Neural-network predictions for materials that may not exist (not first-principles results)

Task: estimate the ML-DFT (r2SCAN) result for the Ca impurity in Pd at T = 600 K.
Answer: grain boundary segregation free energy -0.56 eV

Task: estimate the ML-r2SCAN+U result for CrCu7O48Y24 (space group C2).
Answer: valence-band hole effective mass 13.8 m_0

Q: What does ML-r2SCAN+rVV10 give for Pnma Co2Si(100) on I4/mmm Na4OI2(001) (remark: this method failed a lab check)?
A: The W_sep is 0.92 J/m^2.

Q: What does ML-r2SCAN+rVV10 give for a-Hf26.1Si6Al5.2O43.9N18.8 (remark: a learned potential made the glass)?
A: The Young modulus is 154 GPa.

Q: What does ML-r2SCAN, averaged at 300 K, over all directions give for ordered Si0.5Sn0.5BO3 (space group R-3)?
A: The mean hole effective mass mh* is 1.93 m_0.

Task: estimate the ML-r2SCAN and r2SCAN+rVV10 result for MoO8P2 (space group P2_12_12).
Answer: low-frequency dielectric constant 6.48

Q: What does ML-r2SCAN+rVV10 with HSE06 band edges give for LiYF4 (112) (scheelite type) with a Sb (0001) overlayer?
A: The φBn is 4.32 eV.

Task: estimate the ML-r2SCAN+rVV10 result for LaScO3 (001) (Pnma) with a Mo5Si3 (110) (I4/mcm) overlayer (remark: this method failed a lab check).
Answer: W_sep 2.03 J/m^2